These calculated values have been blurred a little, so none is exact

We ran approximate HSE06 on the first-neighbour pair formed by Zr at a site normally held by Hf and one F atom in an interstitial position in monoclinic HfO2 (P21/c) (remark: Zr_Hf–F_i can rearrange into a lower defect; F_i can rearrange into a lower defect) and found that its binding energy of the pair in charge state -1 is -0.35 eV.